Properties predicted by machine learning for known or invented materials (not calculations)

compound; space group; method; remark; result
melt-quenched amorphous S21Se50Sn29; -; ML-r²SCAN+rVV10; a learned potential made the glass; density 4.53 g/cm³
Hg(AsF6)I; P1; ML-r²SCAN+rVV10; -; hole mass 4.5 m_e
ScCo on BAs(001); -; ML-r²SCAN with HSE06 band edges; this method failed a lab check; electron barrier 0.96 eV
Ti7C6N; R-3; ML-r2SCAN; -; mean linear thermal expansion at 300 K 6.2 ppm/K